crystal, symmetry, functional, V_d
monoclinic Ba2Co(BO3)2, C2/m, ML-r2SCAN+U shifted to the HSE06 gap, 53.9
triclinic C6H6Cl2N2O, P-1, ML-r2SCAN+rVV10 shifted to the HSE06 gap, 24.1
orthorhombic ZnHCO2, Cmcm, ML-r2SCAN shifted to the HSE06 gap, 46.0
AlTaO4, Pna21, ML-r2SCAN shifted to the HSE06 gap, 37.0